Approximate values: calculated results with some random noise added.

Within approximate DFT-r2SCAN, the two-dimensional migration barrier ΔE_m in the (0 0 1) plane (upper limit) for Wᵢ diffusion in ordered crystalline ZnGaInO₄ (P2/m, 6+ charge state) (remark: In r2SCAN a form with the displaced host atom further from the guest, or the host further rearranged, lies up to 2.0 eV below the lowest compact form) comes to 2.28 eV.
The predicted average segregation energy per defect for a 2-fold supercell of the copper Σ3(112) grain boundary containing interstitial oxygen at position 3, using approximate DFT-r2SCAN, is -1.11 eV.
Approximate DFT-r2SCAN puts the CBM of Si relative to Si₀.₇₅Ge₀.₂₅ for the interface of Si on Si0.75Ge0.25(001) (remark: the alloy is an ordered stand-in) at -0.06 eV.
The predicted charge-state transition level (0/+) referenced to the VBM for Cl on S's site next to Re on W's site in 2H-WS2 (P63/mmc), using approximate DFT-HSE06, is 0.09 eV.
Estimated CBM of SnSe relative to MoS₂ for SnSe on MoS2 (approximate r²SCAN+rVV10 with HSE06 band edges): about 0.8 eV.
In this work, the minimum energy found with respect to the nearest pair for charge -1 and defect–defect distance 3.64 Å for C on N's site next to Y on Al's site in wurtzite AlN (P63mc) at the approximate DFT-r2SCAN level is about -0.58 eV.
Applied to the orthorhombic Ag₅SbS₄(010)/hexagonal BN(0001) heterojunction, approximate r²SCAN+rVV10 with HSE06 band edges gives the VBM of Ag₅SbS₄ relative to BN as about 0.50 eV.
In the case of vacancy-assisted diffusion of substitutional nickel on tungsten sites in bcc W (Im-3m), the vacancy formation energy from approximate DFT-r2SCAN is about 4.01 eV.
For the CBM of PtTeSe relative to WTeS of a PtTeSe/WTeS heterobilayer, approximate r²SCAN+rVV10 with HSE06 band edges yields -0.77 eV.
We consider vacancy-assisted diffusion of substitutional aluminum on gold sites in fcc Au (Fm-3m), for which the approximate DFT-r2SCAN vacancy formation energy is about 0.10 eV.
